These calculated values have been blurred a little, so none is exact.

At the approximate DFT-HSE06 level, the transition level above valence band (-2/-4) for Sr on Hf's site next to a vacancy of O in HfZrO4 (Pc, an ordered alloy) is about 4.96 eV.
Based on approximate DFT-r2SCAN, the transition level above valence band (+8/+7) for a pair made of a sulfur-for-oxygen substitution and a copper interstitial in monoclinic HfO<sub>2</sub> (remark: the host may rearrange around S_O–Cu_i(+8); S_O–Cu_i(+8) may not be converged; S_O–Cu_i(+7) may not be converged; the host may rearrange around S_O–Cu_i(+7); a level of S_O–Cu_i may be missing) is estimated at -0.12 eV.
Estimated transition level above valence band (-1/-3) for a pair made of a calcium-for-zirconium substitution and an yttrium-for-zirconium substitution in baddeleyite (ZrO<sub>2</sub>) (remark: the host may rearrange around Ca_Zr–Y_Zr(-1)) (approximate DFT-r2SCAN): 0.6 eV.
For a pair made of a strontium-for-lanthanum substitution and an yttrium-for-lanthanum substitution in hexagonal La<sub>2</sub>O<sub>3</sub> (P-3m1, no. 164), the transition level above valence band (0/-1) at the approximate PBE0 level of theory is 1.34 eV.
The approximate DFT-HSE06 functional places the transition level above valence band (+2/+1) for Sr on Hf's site next to Ta on Hf's site in HfZrO4 (Pc, an ordered alloy) (remark: the host may rearrange around Sr_Hf–Ta_Hf(+2); the host may rearrange around Sr_Hf–Ta_Hf(+1)) at about 0.45 eV.
For a pair made of a nitrogen-for-oxygen substitution and a strontium-for-hafnium substitution in polar orthorhombic HfO<sub>2</sub> (Pca2<sub>1</sub>, no. 29), the transition level above valence band (-2/-3) expected from approximate DFT-r2SCAN is about 2.13 eV.
Note that the approximate DFT-HSE06 transition level above valence band (0/-2) for a pair made of a fluorine interstitial and a hydrogen interstitial in m-ZrO<sub>2</sub> (remark: F_i–H_i can rearrange into a lower defect) is 4.70 eV.
If approximate PBE0 is used for a pair made of an aluminum-for-zirconium substitution and a tungsten-for-hafnium substitution in ordered Hf<sub>0.5</sub>Zr<sub>0.5</sub>O<sub>2</sub> (Pc, no. 7, ordered arrangement of the alloy atoms), the resulting transition level above valence band (+2/+1) is 0.78 eV.
Turning to a pair made of an aluminum-for-hafnium substitution and a magnesium-for-hafnium substitution in ordered Hf<sub>0.5</sub>Zr<sub>0.5</sub>O<sub>2</sub> (Pc, no. 7, ordered arrangement of the alloy atoms) (remark: the host may rearrange around Al_Hf–Mg_Hf(-1)), the approximate DFT-HSE06 transition level above valence band (-1/-3) amounts to 1.9 eV.
For the transition level above valence band (+3/+1) for a pair made of a chlorine-for-oxygen substitution and a magnesium-for-zirconium substitution in baddeleyite (ZrO<sub>2</sub>) (remark: the host may rearrange around Cl_O–Mg_Zr(+1)), the approximate PBE0 value is about 0.6 eV.
Next is F on O's site next to N on O's site in monoclinic HfO2 (P21/c), where approximate DFT-HSE06 puts the transition level above valence band (+5/+3) at about 0.84 eV.
Q: What is the approximate PBE0 transition level above valence band (-3/-4) for a pair made of a carbon-for-oxygen substitution and a strontium-for-hafnium substitution in ferroelectric orthorhombic HfO<sub>2</sub>? A: 4.98 eV.
We consider a pair made of a germanium-for-lanthanum substitution and a germanium-for-lanthanum substitution in A-La<sub>2</sub>O<sub>3</sub>, for which the approximate PBE0 transition level above valence band (0/-2) is about 3.97 eV.
If approximate DFT-r2SCAN is used for a pair made of substitutional beryllium and substitutional oxygen in diamond (C), the resulting transition level above valence band (+1/0) is -0.10 eV.
Note on La on Al's site next to Zn on Al's site in α-Al2O3 (R-3c) (remark: the host may rearrange around La_Al–Zn_Al(+2)): transition level above valence band (+2/+1) with approximate DFT-HSE06 is 0.43 eV.
For a pair made of a sulfur-for-nitrogen substitution and a vacancy on the nitrogen sublattice in c-BN (remark: S_N–v_N(0) can rearrange into a lower defect; S_N–v_N(-2) can rearrange into a lower defect; S_N–v_N(-2) has rearranged away from the named sites; S_N–v_N can rearrange into a lower defect), approximate PBE0 gives the transition level above valence band (0/-2) as 5.62 eV.
Note on a pair made of a silicon-for-hafnium substitution and a vacancy on the hafnium sublattice in ordered Hf<sub>0.5</sub>Zr<sub>0.5</sub>O<sub>2</sub> (Pc, no. 7, ordered arrangement of the alloy atoms) (remark: the host may rearrange around Si_Hf–v_Hf(0); the host may rearrange around Si_Hf–v_Hf(-1)): transition level above valence band (0/-1) with approximate DFT-HSE06 is about 1.1 eV.
System: a pair made of a fluorine-for-oxygen substitution and a vacancy on the lanthanum sublattice in rhombohedral LaAlO<sub>3</sub> (R-3c, no. 167); functional: approximate DFT-HSE06; transition level above valence band (+2/+1): about 0.37 eV.
